Learned estimates of DFT results for real and hypothetical materials (not calculations)

I41/amd CaCrO4 (100) grown on P63/mmc MoTe2 (0001) / ML-r2SCAN+rVV10 with HSE06 band edges / valence-band offset (CaCrO4 minus MoTe2): -3.11 eV